| formula | method | remark | ideal work of separation (W_sep) [J/m²] |
|---|---|---|---|
| Cu(111)/TiSi-terminated Ti5Si3(0001) | ML-r2SCAN+rVV10 | this method failed a lab check | 3.13 |
| Zr(0001)/LiCl(001) | ML-r2SCAN+rVV10 | this method failed a lab check | 0.55 |
| CuPd(110)/HfSi2(111) | ML-r2SCAN+rVV10 | this method failed a lab check | 3.46 |
| CoAl(110) on WSi2(110) (molybdenum disilicide structure) | ML-r2SCAN+rVV10 | this method failed a lab check | 4.06 |